Estimates for ideal, clean interfaces

I-42m Cu2ZnSiTe4(001) on I4/mmm K2HgO2(001) was studied in ML-estimated r²SCAN+rVV10, where its work per unit area to separate the interface into two free surfaces equals 0.25 J/m2.

Fm-3m Co2FeGa(100) on P213 RhSi(100) was studied in ML-estimated r²SCAN+rVV10, where its work per unit area to separate the interface into two free surfaces equals 3.62 J/m2.

Within ML-estimated r²SCAN+rVV10, orthorhombic Mo2C(101) deposited on rhombohedral KLuS2(0001) (remark: this method failed a lab check: work of separation) is found to have a work per unit area to separate the interface into two free surfaces of 0.5 J/m2.

Within ML-estimated r²SCAN+rVV10, cubic CoSi2(111) deposited on orthorhombic Ag2GeS3(010) (remark: this method failed a lab check: work of separation) is found to have a work per unit area to separate the interface into two free surfaces of 1.61 J/m2.

Within ML-estimated r²SCAN+rVV10, the TiAl-terminated Ti3AlC(111) (antiperovskite structure)–Cd(0001) interface (remark: this method has passed no lab check, and failed one on pairs that react) is found to have a reversible work per unit area to separate the interface into two free surfaces of 2.16 J/m2.

Within ML-estimated r²SCAN+rVV10, orthorhombic Ta5B6(010) deposited on cubic MgPd(111) is found to have a work per unit area to separate the interface into two free surfaces of 3.78 J/m2.

Within ML-estimated r²SCAN+rVV10, Pm-3m YB6(111) on Fm-3m NdS(100) is found to have a work per unit area to separate the interface into two free surfaces of 1.24 J/m2.

Within ML-estimated r²SCAN+rVV10, Fd-3m Ge(100) on Pnma SrHfO3(001) is found to have a work per unit area to separate the interface into two free surfaces of 1.29 J/m2.